Machine-learning estimates, not calculations

Si2N2O [Cmc21], Mg on Si's site next to Te on O's site | estimated HSE06 (remark: shallow levels aren't counted) | (+3/+2) thermodynamic transition level above the valence band edge 0.87 eV
InGaZnO₄ [P2/m], Ge_Zn-Nb_Zn complex, atomically ordered alloy | ML-predicted HSE06 (remark: shallow levels aren't counted) | (+4/+3) thermodynamic transition level above the valence band edge 2.03 eV
argutite (GeO₂), As_Ge-Sn_Ge complex | estimated HSE06 (remark: shallow levels aren't counted) | (+1/−1) thermodynamic transition level above the valence band edge 3.62 eV
4H-SiC, Mg_Si-Mnᵢ complex | estimated HSE06 (remark: shallow levels aren't counted) | (+1/0) thermodynamic transition level above the valence band edge 1.27 eV
wurtzite GaN, substitutional Ta impurity at the Ga site complexed with the vanadium interstitial | ML-predicted HSE06 (remark: shallow levels aren't counted) | (+5/+4) thermodynamic transition level above the valence band edge 0.5 eV
diamond cubic Si, Clᵢ-Feᵢ complex | surrogate HSE06 (remark: shallow levels aren't counted) | (+2/+1) thermodynamic transition level above the valence band edge 0.14 eV
sapphire (Al₂O₃), C_Al-Naᵢ complex | surrogate HSE06 (remark: shallow levels aren't counted) | (−3/−4) thermodynamic transition level above the valence band edge 6.96 eV
sphalerite (ZnS), Ca_Zn-Nᵢ complex | ML-HSE06 (remark: shallow levels aren't counted) | (+1/0) thermodynamic transition level above the valence band edge 0.86 eV
zinc-blende GaSb, O_Sb-S_Sb complex | ML-predicted HSE06 (remark: shallow levels aren't counted) | (+2/0) thermodynamic transition level above the valence band edge 0.18 eV
wurtzite AlN [P6₃mc], C_Al-Zn_Al complex | surrogate HSE06 (remark: shallow levels aren't counted) | (+1/0) thermodynamic transition level above the valence band edge 0.97 eV
HfO2 [Pca21], Al on Hf's site next to a vacancy of Hf | ML-estimated HSE06 (remark: shallow levels aren't counted) | (−1/−2) thermodynamic transition level above the valence band edge 1.95 eV
CuAu-I ordered InGaAs₂, Be_Ga-Ta_Ga complex, atomically ordered alloy | surrogate HSE06 (remark: shallow levels aren't counted) | (+1/0) thermodynamic transition level above the valence band edge 0.6 eV